β-Al1.5In0.25Ga0.25O3/β-AlIn0.25Ga0.75O3 heterostructure grown on β-Al0.5Ga1.5O3(001) | an ML model of a dielectric-dependent hybrid+SOC (remark: this method failed a lab check) | hole barrier from the first layer into the second: -0.16 eV
β-Al0.25In0.5Ga1.25O3/β-(Al0.625Ga0.375)2O3 heterostructure grown on β-Al0.75Ga1.25O3(010) | an ML model of a dielectric-dependent hybrid+SOC (remark: this method failed a lab check) | hole barrier from the first layer into the second: 0.28 eV
BaZrO3/PbSnO3 heterostructure grown on GdScO3(001) | an ML model of a dielectric-dependent hybrid+SOC (remark: this method failed a lab check) | hole barrier from the first layer into the second: -0.79 eV
La0.5Y0.5ScO3/NaTaO3 heterostructure grown on KNbO3(001) | an ML model of a dielectric-dependent hybrid+SOC (remark: this method failed a lab check) | hole barrier from the first layer into the second: 0.05 eV
La0.5Y0.5Sc0.25In0.75O3/Ba0.5Ca0.5ZrO3 heterostructure grown on BiYO3(001) | an ML model of a dielectric-dependent hybrid+SOC (remark: this method failed a lab check) | hole barrier from the first layer into the second: 0.52 eV
LaAl0.75Sc0.25O3/YAlO3 heterostructure grown on KNbO3(001) | an ML model of a dielectric-dependent hybrid+SOC (remark: this method failed a lab check) | hole barrier from the first layer into the second: 0.16 eV
β-In0.5Ga1.5O3/β-Al0.5In0.5GaO3 on β-Al0.5Lu1.5O3(−201) | an ML model of a dielectric-dependent hybrid+SOC (remark: this method failed a lab check) | hole barrier from the first layer into the second: -0.10 eV
β-Al1.25In0.25Ga0.5O3/β-(Al0.375Ga0.625)2O3 heterostructure grown on β-Al0.75In0.5Ga0.75O3(010) | an ML model of a dielectric-dependent hybrid+SOC (remark: this method failed a lab check) | hole barrier from the first layer into the second: -0.18 eV
KTaO3/BiGaO3 heterostructure grown on GdScO3(001) | an ML model of a dielectric-dependent hybrid+SOC (remark: this method failed a lab check) | hole barrier from the first layer into the second: -0.95 eV
KNbO3/KTa0.25Nb0.75O3 on BaHf0.25Ti0.75O3(001) | an ML model of a dielectric-dependent hybrid+SOC (remark: this method failed a lab check) | hole barrier from the first layer into the second: 0.05 eV
β-Ga2O3/β-(Al0.125Ga0.875)2O3 heterostructure grown on β-Al0.75In0.25GaO3(010) | an ML model of a dielectric-dependent hybrid+SOC (remark: this method failed a lab check) | hole barrier from the first layer into the second: -0.04 eV
β-Al1.5In0.25Ga0.25O3/β-Al0.25In0.25Ga1.5O3 heterostructure grown on β-AlGaO3(−201) | an ML model of a dielectric-dependent hybrid+SOC (remark: this method failed a lab check) | hole barrier from the first layer into the second: -0.31 eV
KNbO3/PbZrO3 heterostructure grown on NaNbO3(001) | an ML model of a dielectric-dependent hybrid+SOC (remark: this method failed a lab check) | hole barrier from the first layer into the second: -0.99 eV
CaSnO3/NaSbO3 on SrTiO3(001) | an ML model of a dielectric-dependent hybrid+SOC (remark: this method failed a lab check) | hole barrier from the first layer into the second: 0.10 eV
Sr0.5Ca0.5SnO3/SrSnO3 on SrTiO3(001) | an ML model of a dielectric-dependent hybrid+SOC (remark: this method failed a lab check) | hole barrier from the first layer into the second: 0.00 eV
BaSnO3/BaZr0.25Ti0.75O3 heterostructure grown on CaTiO3(001) | an ML model of a dielectric-dependent hybrid+SOC (remark: this method failed a lab check) | hole barrier from the first layer into the second: -0.65 eV
Sr0.5Ca0.5HfO3/BiScO3 heterostructure grown on SrTiO3(001) | an ML model of a dielectric-dependent hybrid+SOC (remark: this method failed a lab check) | hole barrier from the first layer into the second: -1.41 eV
LaAl0.5Lu0.5O3/KTaO3 heterostructure grown on NdScO3(001) | an ML model of a dielectric-dependent hybrid+SOC (remark: this method failed a lab check) | hole barrier from the first layer into the second: 0.23 eV
KNbO3/Sr0.5Pb0.5TiO3 on KTa0.5Sb0.5O3(001) | an ML model of a dielectric-dependent hybrid+SOC (remark: this method failed a lab check) | hole barrier from the first layer into the second: -0.85 eV
AgNbO3/LaGaO3 heterostructure grown on CaZr0.5Ge0.5O3(001) | an ML model of a dielectric-dependent hybrid+SOC (remark: this method failed a lab check) | hole barrier from the first layer into the second: 1.07 eV
β-Al1.25In0.25Ga0.5O3/β-(In0.125Ga0.875)2O3 heterostructure grown on β-Al0.25Ga1.75O3(010) | an ML model of a dielectric-dependent hybrid+SOC (remark: this method failed a lab check) | hole barrier from the first layer into the second: -0.11 eV
β-AlGaO3/β-In0.25Ga1.75O3 on β-AlGaO3(001) | an ML model of a dielectric-dependent hybrid+SOC (remark: this method failed a lab check) | hole barrier from the first layer into the second: -0.19 eV
β-Al1.5In0.5O3/β-Al0.5In0.25Ga1.25O3 on β-AlGaO3(010) | an ML model of a dielectric-dependent hybrid+SOC (remark: this method failed a lab check) | hole barrier from the first layer into the second: -0.33 eV
LaAl0.5Lu0.5O3/LaScO3 heterostructure grown on SrTiO3(001) | an ML model of a dielectric-dependent hybrid+SOC (remark: this method failed a lab check) | hole barrier from the first layer into the second: 0.16 eV
YSc0.25In0.75O3/CaHfO3 heterostructure grown on PrScO3(001) | an ML model of a dielectric-dependent hybrid+SOC (remark: this method failed a lab check) | hole barrier from the first layer into the second: 0.58 eV
β-Al0.5In0.5GaO3/β-AlIn0.25Ga0.75O3 heterostructure grown on β-Ga2O3(−201) | an ML model of a dielectric-dependent hybrid+SOC (remark: this method failed a lab check) | hole barrier from the first layer into the second: 0.47 eV
Y0.5Bi0.5ScO3/PbSnO3 heterostructure grown on KNbO3(001) | an ML model of a dielectric-dependent hybrid+SOC (remark: this method failed a lab check) | hole barrier from the first layer into the second: 0.35 eV
NaTaO3/LaScO3 heterostructure grown on Ba0.5Sr0.5Zr0.75Sn0.25O3(001) | an ML model of a dielectric-dependent hybrid+SOC (remark: this method failed a lab check) | hole barrier from the first layer into the second: 0.13 eV
Ba0.5Sr0.5TiO3/KNbO3 heterostructure grown on LaAl0.75Sc0.25O3(001) | an ML model of a dielectric-dependent hybrid+SOC (remark: this method failed a lab check) | hole barrier from the first layer into the second: 0.32 eV
KTa0.25Nb0.75O3/BaSn0.5Ge0.5O3 heterostructure grown on BaTiO3(001) | an ML model of a dielectric-dependent hybrid+SOC (remark: this method failed a lab check) | hole barrier from the first layer into the second: 0.04 eV
SrZr0.75Ti0.25O3/LaSc0.5In0.5O3 on KNbO3(001) | an ML model of a dielectric-dependent hybrid+SOC (remark: this method failed a lab check) | hole barrier from the first layer into the second: -0.28 eV
β-Al0.5In0.5GaO3/β-Al1.25In0.5Ga0.25O3 heterostructure grown on β-AlIn0.5Ga0.5O3(001) | an ML model of a dielectric-dependent hybrid+SOC (remark: this method failed a lab check) | hole barrier from the first layer into the second: 0.37 eV